# Neural-network predictions for possibly hypothetical materials

At the ML-DFT-r2SCAN level, tetragonal Rb₃Ba₁₀Ge₃Bi₇O₃₂ (space group No. 115) shows a predicted band gap E_g of 0.00 eV.